{"compound": "ordered In₀.₅Ga₁.₅AgS₃", "space_group": "Cc", "method": "ML-r2SCAN and r2SCAN+rVV10", "refractive index n": 2.5}
{"compound": "Ca₂WO₅", "space_group": "Pnma", "method": "ML-r2SCAN meta-GGA", "refractive index n": 2.1}
{"compound": "InBi₂O₄Br", "space_group": "P4/mmm", "method": "ML-r2SCAN and HSE06", "refractive index n": 2.3}
{"compound": "LiNb₃O₅F₆", "space_group": "I222", "method": "ML-HSE06 hybrid DFT", "refractive index n": 1.8}
{"compound": "HfMg₅ZnSe₈", "space_group": "R3m", "method": "ML-r2SCANh, of the electrons alone, at long wavelengths", "refractive index n": 2.3}
{"compound": "ZnMn2SnO6", "space_group": "R3", "method": "ML-HSE06 hybrid DFT", "refractive index n": 2.6}
{"compound": "YCeF7", "space_group": "P21", "method": "ML-r2SCAN0, of the electrons alone, at long wavelengths", "refractive index n": 1.53}
{"compound": "RbFeO₃", "space_group": "P6₃/mmc", "method": "ML-HSE06 hybrid DFT", "refractive index n": 2.2}